Machine-learning estimates, not calculations

ML-predicted DFT (r2SCAN) run on ZrO2 (P21/c), B migration by the vacancy mechanism, monoclinic, on Zr's site, paired with a vacancy of Zr, charge -5 finished: migration barrier = 2.23 eV
ML-estimated hybrid DFT (HSE06) run on wurtzite GaN, Liᵢ–As_Ga pair (remark: shallow levels aren't counted) finished: (+3/+1) CTL above the VBM = 1.85 eV